Neural-network predictions for materials that may not exist.

crystal & method & remark & formation energy E_f [eV/atom] \\
\hline
amorphous Ge19Sb16Te65 & ML-r2SCAN+rVV10 & a learned potential made the glass & 0.04 \\
amorphous Mg51Fe18Zr31 & ML-r2SCAN & a learned potential made the glass & 0.13 \\